Output of a DFT surrogate for known or invented materials (not calculations).

compound, space group, method, remark, predicted Eg [eV]
BaEr2Si3O10, "P2_1/m, #11", ML-r²SCAN, 4f levels left out, 5.6